Rough figures, taken from calculations and perturbed at random

compound & space group & case & functional & remark & result \\
\hline
2H-tungsten diselenide & - & O–N complex (O$_\text{Se}$–N$_\text{Se}$) & approximate DFT-HSE06 & - & binding energy (positive if they attract) (between neutral defects) 0.6 eV \\
β-silicon nitride & - & C–C complex (C$_\text{Si}$–C$_\text{Si}$) & approximate DFT-HSE06 & C_Si–C_Si(-4) may not be converged & binding energy (positive if they attract) (C_Si(-2) + C_Si(-2) → C_Si–C_Si(-4)) 1.2 eV \\
Si2N2O & Cmc21 & F on O's site next to a vacancy of Si & approximate DFT-HSE06 & the host may rearrange around F_O–v_Si(+1); v_Si can rearrange into a lower defect & binding energy (positive if they attract) (F_O(+1) + v_Si(0) → F_O–v_Si(+1)) 3.25 eV \\
4H-silicon carbide & P6$_3$mc & C–Cl complex (C$_\text{i}$–Cl$_\text{C}$) & approximate DFT-HSE06 & Cl_C–C_i(0) has rearranged away from the named sites & binding energy (positive if they attract) (Cl_C(0) + C_i(0) → Cl_C–C_i(0)) 3.77 eV \\
alpha-quartz germanium dioxide & P3$_1$21 & N–N complex (N$_\text{O}$–N$_\text{O}$) & approximate DFT-HSE06 & - & binding energy (positive if they attract) (N_O(-1) + N_O(-1) → N_O–N_O(-2)) -0.03 eV \\
α-quartz silica & - & Zr–Sn complex (Zr$_\text{Si}$–Sn$_\text{Si}$) & approximate DFT-HSE06 & - & binding energy (positive if they attract) (Fermi level at the valence band's top) 0.03 eV \\
aluminum nitride & - & Ca–B complex (Ca$_\text{Al}$–B$_\text{Al}$) & approximate DFT-HSE06 & - & binding energy (positive if they attract) (between neutral defects) 1.09 eV \\
HfSiO4 & I41/amd & La on Hf's site next to Y on Hf's site & approximate DFT-HSE06 & a lower state of La_Hf–Y_Hf(+1) may be missing & binding energy (positive if they attract) (La_Hf(+1) + Y_Hf(0) → La_Hf–Y_Hf(+1)) 0.14 eV \\
monoclinic ZrO2 & P21/c & N on O's site next to Y on Zr's site & approximate DFT-HSE06 & N_O–Y_Zr(+6) has rearranged away from the named sites; the host may rearrange around N_O–Y_Zr(+6); N_O–Y_Zr(+6) may not be converged; the host may rearrange around Y_Zr(+1) & binding energy (positive if they attract) (N_O(+5) + Y_Zr(+1) → N_O–Y_Zr(+6)) 0.68 eV \\
wurtzite ZnO & P63mc & F on O's site next to S on O's site & approximate DFT-HSE06 & - & binding energy (positive if they attract) (F_O(+1) + S_O(0) → F_O–S_O(+1)) 0.37 eV \\
zinc telluride & - & vacancy–N complex (Vac$_\text{Zn}$–N$_\text{Te}$) & approximate DFT-HSE06 & N_Te–v_Zn can rearrange into a lower defect & binding energy (positive if they attract) (Fermi level at mid-gap) -0.7 eV \\
corundum (alumina) & - & Si–Cl complex (Si$_\text{Al}$–Cl$_\text{O}$) & approximate DFT-HSE06 & Cl_O–Si_Al(-2) has rearranged away from the named sites; the host may rearrange around Cl_O–Si_Al(-2); the host may rearrange around Cl_O(-1) & binding energy (positive if they attract) (Cl_O(-1) + Si_Al(-1) → Cl_O–Si_Al(-2)) 2.56 eV \\
gallium antimonide & - & H–Be complex (H$_\text{i}$–Be$_\text{Ga}$) & approximate DFT-HSE06 & - & binding energy (positive if they attract) (Be_Ga(-1) + H_i(+1) → Be_Ga–H_i(0)) 0.24 eV \\
ordered Hf$_{0.5}$Zr$_{0.5}$O$_2$ & Pc & W–F complex (W$_\text{Hf}$–F$_\text{O}$), ordered alloy structure & approximate DFT-HSE06 & - & binding energy (positive if they attract) (F_O(+1) + W_Hf(-2) → F_O–W_Hf(-1)) 0.72 eV \\
c-boron nitride & - & O–C complex (O$_\text{N}$–C$_\text{N}$) & approximate DFT-HSE06 & - & binding energy (positive if they attract) (C_N(-1) + O_N(+1) → C_N–O_N(0)) 0.71 eV \\
monoclinic HfO2 & P21/c & C on O's site next to Y on Hf's site & approximate DFT-HSE06 & C_O–Y_Hf(+5) has rearranged away from the named sites; C_O–Y_Hf(+5) may not be converged; the host may rearrange around C_O(+6); C_O(+6) may not be converged & binding energy (positive if they attract) (C_O(+6) + Y_Hf(-1) → C_O–Y_Hf(+5)) 1.69 eV \\
cubic yttrium oxide & Ia$\bar{3}$ & O–Si complex (O$_\text{i}$–Si$_\text{Y}$) & approximate DFT-HSE06 & the host may rearrange around Si_Y–O_i(+3) & binding energy (positive if they attract) (Fermi level at the host's own trapped hole's level) 0.61 eV \\
IGZO & P2/m & Li–Ga complex (Li$_\text{Zn}$–Ga$_\text{Zn}$), ordered alloy structure & approximate DFT-HSE06 & - & binding energy (positive if they attract) (between neutral defects) 2.37 eV \\
germanium & - & Li–Al complex (Li$_\text{i}$–Al$_\text{Ge}$) & approximate DFT-HSE06 & - & binding energy (positive if they attract) (Al_Ge(-1) + Li_i(+1) → Al_Ge–Li_i(0)) 0.53 eV \\
cubic scandium oxide & - & Zr–N complex (Zr$_\text{Sc}$–N$_\text{O}$) & approximate DFT-HSE06 & - & binding energy (positive if they attract) (N_O(-1) + Zr_Sc(-1) → N_O–Zr_Sc(-2)) -0.31 eV \\
bixbyite indium oxide & Ia$\bar{3}$ & Si–Hf complex (Si$_\text{In}$–Hf$_\text{In}$) & approximate DFT-HSE06 & - & binding energy (positive if they attract) (between neutral defects) -0.09 eV \\
diamond cubic Si & Fd-3m & vacancy of Si next to interstitial Li & approximate DFT-HSE06 & - & binding energy (positive if they attract) (Fermi level at the valence band's top) 0.74 eV \\
indium phosphide & - & vacancy–Se complex (Vac$_\text{In}$–Se$_\text{P}$) & approximate DFT-HSE06 & Se_P–v_In can rearrange into a lower defect; v_In can rearrange into a lower defect & binding energy (positive if they attract) (Se_P(+1) + v_In(-2) → Se_P–v_In(-1)) 0.92 eV \\
gallium arsenide & - & Sn–B complex (Sn$_\text{Ga}$–B$_\text{Ga}$) & approximate DFT-HSE06 & - & binding energy (positive if they attract) (between neutral defects) -0.15 eV \\